Values estimated by a neural network (not calculations):

CsHgF3(100)/CuGaSe2(101) stack | ML-r2SCAN+rVV10 (remark: this method failed a lab check) | work of separation 1.1 J/m²
SrZnO2(100)/SrMg2Bi2(10-11) stack | ML-r2SCAN+rVV10 (remark: this method failed a lab check) | work of separation 1.2 J/m²
P6/mmm YSi2(10-10) on Fd-3m Ge(100) | ML-r2SCAN+rVV10 (remark: this method failed a lab check) | work of separation 1.6 J/m²
Ag(100)/Ca3PN(100) stack, fit 2 | ML-r2SCAN+rVV10 (remark: this method failed a lab check) | work of separation 1.2 J/m²
VN(100)/GeSe(100) stack | ML-r2SCAN+rVV10 (remark: this method failed a lab check) | work of separation 0.7 J/m²
Mg2Si(111)/PbS(100) stack | ML-r2SCAN+rVV10 (remark: this method failed a lab check) | work of separation 0.8 J/m²
RbHoS2(0001)/SrTiO3(110) stack | ML-r2SCAN+rVV10 (remark: this method failed a lab check) | work of separation 0.3 J/m²
TmMg(111)/Ba5Sb4(201) stack | ML-r2SCAN+rVV10 (remark: this method failed a lab check) | work of separation 1.5 J/m²
CdTe(110)/Nb2O5(100) stack | ML-r2SCAN+rVV10 (remark: this method failed a lab check) | work of separation 0.3 J/m²
MgH2(100)/IrP3(110) stack, fit 2 | ML-r2SCAN+rVV10 (remark: this method failed a lab check) | work of separation 1.4 J/m²
P63/mmc Co(0001) on P4/nmm LaCuOS(101) | ML-r2SCAN+rVV10 (remark: this method failed a lab check) | work of separation 1.6 J/m²
Fm-3m Xe(111) on Pnma Ca2Ge(100) | ML-r2SCAN+rVV10 (remark: this method failed a lab check) | work of separation 0.1 J/m²